Estimates, from a fitted model

# ML-estimated a-axis lattice constant [ångströms]; ML-estimated enthalpy of formation ΔH_f [eV/atom]; ML-estimated thermal conductivity k [W/(cm K)]; ML-estimated Debye temperature Θ_D [K]; ML-estimated bulk modulus [gigapascals]
MnNi₂Cd (P6₃/mmc): 5.233, -0.15, 0.424, 270, 120
BaAl₂Se₄ (P6₃): 8.11, -1.56, 0.0128, 220, 33
Ca0.2Mg0.8CN2 (R-3m): 3.919, -0.73, 0.071, 490, 90
SrSi2Ga2 (I4/mmm): 4.206, -0.34, 0.059, 350, 64
Dy₃RhC (Pm-3m): 6.022, -0.61, 0.0326, 230, 90
Zr₂SiPd₂ (P4/mbm): 7.41, -0.92, 0.135, 330, 160
FeGeMn3 (P213): 5.452, -0.14, 0.052, 410, 110
TiMn₁.₆Rh₁.₄B₂ (P-62m): 6.44, -0.61, 0.136, 530, 220
Ba₀.₈₈Sr₀.₁₂TiO₃ (Pm-3m): 4.025, -3.45, 0.0475, 460, 150
Zn₀.₆Mn₀.₄Se (P6₃mc): 4.401, -0.85, 0.0292, 230, 56
Pd2.728Au0.4Sn0.8284In0.0436 (Pm-3m): 3.917, -0.44, 0.313, 250, 150
Cu₁.₉Ir₀.₁Mn₀.₉₁Ge₀.₉₃ (Fm-3m): 6.80, -0.10, 0.151, 280, 120
Al₂CdH₂ (P-3m1): 3.939, 0.04, 0.346, 330, 44
Sm₁.₉₄Sr₀.₀₆CuO₄ (I4/mmm): 3.875, -2.96, 0.0417, 400, 140
MgBi (P6₃mc): 4.356, -0.25, 0.100, 160, 34
BaS₀.₁Se₀.₉ (Fm-3m): 7.54, -2.33, 0.0309, 210, 42
ErSnSr2 (P63/mmc): 6.163, -0.53, 0.0100, 200, 33
SnSbPd2 (Fm-3m): 6.278, -0.54, 0.211, 190, 110
Na₃Yb₃Te₂O₁₂ (Ia-3d): 9.49, -2.53, 0.0349, 400, 100
SrSn2Ir2 (P4/nmm): 4.532, -0.51, 0.192, 200, 110
SrInTi₂ (Fm-3m): 5.890, -0.17, 0.0483, 240, 52
SmNi₂As₂ (P4/nmm): 4.044, -0.87, 0.167, 310, 110
La₂Mn₃Rb₉P₇ (P-6): 9.49, -0.70, 0.0090, 180, 23
LuN12 (Fm-3m): 10.34, 0.29, 0.0275, 220, 16